Estimated by a model fitted to DFT

With estimated HSE06, we obtain for a complex of a Cu_i interstitial and a Ni atom at an interstitial site in rutile TiO2 (remark: shallow levels aren't counted) a thermodynamic +3/+2 level above the valence band of 1.8 eV. With ML-estimated HSE06, we obtain for a complex of B at a Si site and a K_i interstitial in 4H-SiC a reaction energy gain for B_Si(-1) + K_i(+1) → B_Si–K_i(0) of 0.94 eV. Calculations on Ca replacing a Hf atom paired with Ti at a Hf site in polar orthorhombic HfO2 with surrogate HSE06 (remark: shallow levels aren't counted) yield a position of the +1/0 level above the VBM of 0.53 eV. With ML-predicted HSE06, we obtain for Fe interstitial in charge state 0 in α-Al2O3 a rate-limiting migration barrier of 1.99 eV. Calculations on a complex of a sodium atom occupying a zirconium site and sodium in place of one zirconium atom in monoclinic ZrO2 with ML-HSE06 (remark: shallow levels aren't counted) yield a transition level below conduction band (-2/-4) of 3.28 eV. Calculations on Se migration by the vacancy mechanism in AlN (space group P63mc) (wurtzite, on N's site, paired with a vacancy of N, charge +2) with estimated HSE06 yield a migration enthalpy of 4.86 eV. With surrogate HSE, we obtain for the complex formed by gallium-site zinc and a vanadium interstitial in hexagonal GaN a pair binding energy (isolated defects minus complex) for Zn_Ga (q = -1) + vanadium_i (q = +1) -> (Zn_Ga–vanadium_i) (q = 0) of 0.98 eV.